Rough figures, taken from calculations and perturbed at random.

At the approximate hybrid DFT (HSE06) level, the shift of the band offsets (In0.5Ga0.5As less InP) for Ga- or In-site Al at the In0.5Ga0.5As-on-InP(001) interface (at a coverage of 1.43 × 10¹⁴ atoms cm⁻²) is 0.0 eV.
The predicted shift of the band offsets (Ge less Si) for Pb substituting for Ge or Si at the Ge/Si(110) heterointerface (at a coverage of 1.59 × 10¹⁴ atoms cm⁻²), using approximate DFT (r2SCAN), is about 0.0 eV.
With approximate DFT (r2SCAN), the shift of the band offsets (AlN less GaN) for the As-on-N substitutional defect at the interface of AlN on (0001)-oriented GaN (at a coverage of 0.71 × 10¹⁴ atoms cm⁻²) is about -0.1 eV.
At the approximate DFT (r2SCAN) level, the shift of the band offsets (In0.5Ga0.5As less InP) for Ga- or In-site B at the In0.5Ga0.5As-on-InP(001) interface (at a coverage of 0.72 × 10¹⁴ atoms cm⁻²) is 0.01 eV.
The approximate hybrid DFT (HSE06) shift of the band offsets (In0.5Al0.5P less In0.5Ga0.5P) for the Sb-on-P substitutional defect at the interface of In0.5Al0.5P on (001)-oriented In0.5Ga0.5P (at a coverage of 1.55 × 10¹⁴ atoms cm⁻²) is 0.00 eV.
The approximate DFT (r2SCAN) value of the shift of the band offsets (Al0.25Ga0.75As less GaAs) for the N-on-As substitutional defect at the interface of Al0.25Ga0.75As on (001)-oriented GaAs (at a coverage of 0.78 × 10¹⁴ atoms cm⁻²) is 0.0 eV.
Using approximate DFT (r2SCAN), we find that the shift of the band offsets (Si0.75Ge0.25 less Si) for N substituting for Ge or Si at the Si0.75Ge0.25/Si(001) heterointerface (at a coverage of 0.84 × 10¹⁴ atoms cm⁻²) (remark: another sort of site lies lower; the alloy is an ordered stand-in; a nearly equal site gives another shift) is 0.00 eV.
Applied to As- or P-site Sb at the In0.5Al0.5As-on-InP(001) interface (at a coverage of 0.72 × 10¹⁴ atoms cm⁻²), approximate DFT (r2SCAN) gives the shift of the band offsets (In0.5Al0.5As less InP) as about -0.01 eV.
The approximate DFT (r2SCAN) shift of the band offsets (GaAs less Ge) for Pb in place of Ge at the interface of GaAs on Ge(110) (1.46×10¹⁴ per cm²) is 0.05 eV.
